{"compound": "Ta₃GeSe₆ homobilayer", "method": "ML-r²SCAN+rVV10", "remark": "this method failed a lab check", "interfacial work of separation [J m-2]": 0.37}
{"compound": "non-crystalline LaBiZrOx (La:Bi:Zr = 49:29:22)", "method": "ML-r²SCAN+rVV10", "remark": "a learned potential made the glass", "density [g/cm3]": 6.7}
{"compound": "monolayer ZrS3 on Fe(110)", "method": "ML-r²SCAN+rVV10 with HSE06 band edges", "remark": "this method failed a lab check", "n-type SBH [eV]": 0.1}
{"compound": "ordered Sn₀.₁₂₅Si₀.₈₇₅Zn₂O₅", "space_group": "P2₁", "method": "ML-r²SCAN", "compression modulus [GPa]": 99}
{"compound": "NaRaSb", "space_group": "P6̄2m", "method": "ML-r²SCAN", "formation energy from the elements [eV/atom]": -1.0}
{"compound": "HgGe(100) surface", "space_group": "P2₁3", "method": "ML-r²SCAN", "vacuum work function [eV]": 4.3}
{"compound": "non-crystalline NbSiZrHfOx (Nb:Si:Zr:Hf = 59:21:14:6)", "method": "ML-r²SCAN", "remark": "a learned potential made the glass", "low-frequency dielectric constant": 16}
{"compound": "ZnCaTe₂(110) surface", "space_group": "I4̄2d", "system": "from the bulk band edges", "method": "ML-HSE06", "ionization energy [eV]": 5.6}
{"compound": "Li₂BaPH", "space_group": "Cmcm", "method": "ML-HSE06", "predicted E_gap [eV]": 1.8}
{"compound": "non-crystalline Ag–Ge–Te (9 at.% Ag, 39 at.% Ge and 52 at.% Te)", "method": "ML-r²SCAN+rVV10", "remark": "a learned potential made the glass", "density [g/cm3]": 5.8}
{"compound": "Pb6GeO8", "space_group": "F-43m", "method": "ML-HSE06", "predicted E_gap [eV]": 3.2}
{"compound": "FrAuBr2Cl", "space_group": "I4/mmm", "method": "ML-HSE06", "predicted E_gap [eV]": 0.9}